Surrogate-model predictions:

The (132) facet of zirconium tantalum oxide ZrTa2O (space group Cmmm) was studied in ML-r2SCAN+rVV10, where its vacuum work function equals 3.9 eV.